# Neural-network predictions for materials that may not exist (not calculations)

We ran ML-hybrid DFT (HSE06) on Ca₂La₂S₅ (space group Cmcm) and found that its optical permittivity ε_opt is 5.39.